# Output of a DFT surrogate for materials that may not exist (not calculations)

CdS/CdS₀.₆₂₅Se₀.₃₇₅ heterojunction on a (001) InP substrate by ML-HSE06 + spin-orbit coupling (remark: this method failed a lab check) → VBO (CdS − CdS₀.₆₂₅Se₀.₃₇₅) -0.30 eV
In₀.₁₂₅Ga₀.₈₇₅Sb/In₀.₀₆₂₅Al₀.₉₃₇₅As heterojunction on a (001) GaSb substrate by ML-HSE06 + spin-orbit coupling (remark: this method failed a lab check) → VBO (In₀.₁₂₅Ga₀.₈₇₅Sb − In₀.₀₆₂₅Al₀.₉₃₇₅As) 0.85 eV
Zn₀.₈₇₅Mg₀.₁₂₅S₀.₉₃₇₅Te₀.₀₆₂₅/AlP₀.₉₃₇₅Sb₀.₀₆₂₅ heterojunction on a (110) In₀.₀₆₂₅Al₀.₉₃₇₅P substrate by ML-HSE06 + spin-orbit coupling (remark: this method failed a lab check) → VBO (Zn₀.₈₇₅Mg₀.₁₂₅S₀.₉₃₇₅Te₀.₀₆₂₅ − AlP₀.₉₃₇₅Sb₀.₀₆₂₅) -0.74 eV
In0.625Al0.375As0.8125Sb0.1875/In0.6875Ga0.3125As0.875Sb0.125 on InP(001) by ML-HSE06 + spin-orbit coupling (remark: this method failed a lab check) → VBO (In₀.₆₂₅Al₀.₃₇₅As₀.₈₁₂₅Sb₀.₁₈₇₅ − In₀.₆₈₇₅Ga₀.₃₁₂₅As₀.₈₇₅Sb₀.₁₂₅) -0.11 eV
Si₀.₅₃₁₂₅Ge₀.₄₆₈₇₅/InP heterojunction on a (001) Si₀.₅Ge₀.₅ substrate by ML-HSE06 + spin-orbit coupling (remark: this method failed a lab check) → VBO (Si₀.₅₃₁₂₅Ge₀.₄₆₈₇₅ − InP) 0.27 eV
In₀.₃₁₂₅Ga₀.₆₈₇₅As/Si₀.₈₁₂₅Ge₀.₁₈₇₅ heterojunction on a (001) InP substrate by ML-HSE06 + spin-orbit coupling (remark: this method failed a lab check) → VBO (In₀.₃₁₂₅Ga₀.₆₈₇₅As − Si₀.₈₁₂₅Ge₀.₁₈₇₅) -0.10 eV
AlAs₀.₀₆₂₅Sb₀.₉₃₇₅/GaP₀.₄₃₇₅Sb₀.₅₆₂₅ heterojunction on a (001) GaP₀.₅Sb₀.₅ substrate by ML-HSE06 + spin-orbit coupling (remark: this method failed a lab check) → VBO (AlAs₀.₀₆₂₅Sb₀.₉₃₇₅ − GaP₀.₄₃₇₅Sb₀.₅₆₂₅) 0.11 eV
InP/AlAs₀.₂₅Sb₀.₇₅ heterojunction on a (001) GaSb substrate by ML-HSE06 + spin-orbit coupling (remark: this method failed a lab check) → VBO (InP − AlAs₀.₂₅Sb₀.₇₅) -0.35 eV